Surrogate-model predictions

Formula & Space group & System & Theory & Remark & Result \\
\hline
IGZO & P2/m, No. 10 & defect pair of a vacant Zn site and an Ag-on-Zn substitution, chemically ordered alloy & surrogate HSE06 & - & binding energy (positive if they attract) (Ag_Zn(-1) + v_Zn(-1) → Ag_Zn–v_Zn(-2)) 0.16 eV \\
h-BN & P63/mmc & K on B's site next to Mg on B's site & ML-HSE06 & - & binding energy (positive if they attract) (between neutral defects) 2.32 eV \\
silicon carbide & F-43m, No. 216 & interstitial Zr (Zr(i)) diffusion, 3C, q=+1 & surrogate r²SCAN & - & migration barrier 1.95 eV \\
germanium & - & vacancy-mediated F diffusion on the Ge sublattice, q=-1 & ML-estimated HSE06 & - & migration barrier 1.49 eV \\
zircon (ZrSiO4) & - & defect pair of a C interstitial defect and a Fe-on-Si substitution & ML-HSE06 & shallow levels aren't counted & transition level above valence band (-1/-2) 4.77 eV \\
wurtzite ZnO & P63mc & Mn on Zn's site next to a vacancy of O & ML-HSE06 & - & binding energy (positive if they attract) (Mn_Zn(0) + v_O(0) → Mn_Zn–v_O(0)) 0.09 eV \\
aluminum nitride & - & defect pair of a Ti-on-Al substitution and an As-on-N substitution & ML-predicted HSE06 & shallow levels aren't counted & transition level above valence band (+1/0) 3.54 eV \\
low quartz (silica) & - & defect pair of a H interstitial defect and a Ca-on-Si substitution & ML-HSE06 & shallow levels aren't counted & transition level above valence band (-1/-3) 7.53 eV \\
Si2N2O & Cmc21 & S on N's site next to interstitial Cl & ML-estimated HSE06 & - & binding energy (positive if they attract) (S_N(+1) + Cl_i(0) → S_N–Cl_i(+1)) 0.45 eV \\
carbon & Fd-3m, No. 227 & defect pair of a vanadium interstitial defect and a Cu interstitial defect & ML-predicted HSE06 & - & binding energy (positive if they attract) (Cu_i(+1) + vanadium_i(+2) → Cu_i–vanadium_i(+3)) -1.18 eV \\
baddeleyite (zirconium dioxide) & - & defect pair of a Nb-on-Zr substitution and a Cl-on-O substitution & ML-estimated HSE06 & shallow levels aren't counted & transition level above valence band (0/-1) 4.93 eV \\
hafnia & Pca2_1, No. 29 & defect pair of a F-on-O substitution and a Ca-on-Hf substitution & ML-HSE06 & - & binding energy (positive if they attract) (Fermi level at the host's own trapped hole's level) 0.55 eV \\
rutile titanium dioxide & - & defect pair of a Be interstitial defect and a W-on-Ti substitution & ML-HSE06 & - & binding energy (positive if they attract) (W_Ti(-1) + Be_i(+1) → W_Ti–Be_i(0)) 0.31 eV \\
theta-Al2O3 & C2/m & Y on Al's site next to a vacancy of O & estimated HSE06 & - & binding energy (positive if they attract) (Y_Al(0) + v_O(0) → Y_Al–v_O(0)) 0.59 eV \\
hafnium silicate & I4_1/amd, No. 141 & interstitial Ar (Ar(i)) diffusion, zircon-type, q=0 & surrogate r²SCAN & - & migration barrier 0.14 eV \\
wurtzite GaN & P63mc & La on Ga's site next to interstitial Ga & surrogate HSE06 & shallow levels aren't counted & transition level above valence band (+3/+1) 2.25 eV \\